Surrogate-model predictions

| Formula | Space group | System | Theory | Result |
|---|---|---|---|---|
| 4H-SiC | - | +3 state of Bi atom at an interstitial site | estimated r2SCAN | hopping barrier for long-range diffusion 2.94 eV |
| tetragonal ZrO2 | - | diffusing Re interstitials carrying total charge +4 | ML-r2SCAN | long-range migration barrier 2.35 eV |
| monoclinic HfO2 | - | In_Hf with a neighbouring V_Hf [-5] | ML-r2SCAN | energy barrier for diffusion (excluding formation) 2.3 eV |
| GaSb | - | substitutional C on the Ga sublattice diffusing with a Ga vacancy with charge +2, zinc-blende | ML-r2SCAN | hopping barrier for long-range diffusion 2.32 eV |
| ZnSe | F-43m | migration of interstitial manganese, zinc-blende, charge +3 | ML-HSE06 | migration barrier 0.82 eV |
| BN | - | diffusing K interstitials, q = +1, hexagonal | estimated r2SCAN | migration barrier 0.32 eV |
| HfSiO4 | I41/amd | As migration by the interstitial mechanism, zircon-type, charge 0 | ML-HSE06 | migration energy 0.54 eV |
| GaN | P63mc | 0 state of Mn(i), wurtzite | ML-estimated r2SCAN | activation energy for migration 0.9 eV |
| ZnO | - | Mn on interstitial sites with charge +1, wurtzite | surrogate r2SCAN | kinetic barrier to long-range diffusion 0.69 eV |
| zinc-blende ZnS | - | 0 state of interstitial Sb | ML-HSE06 | energy barrier for diffusion (excluding formation) 0.69 eV |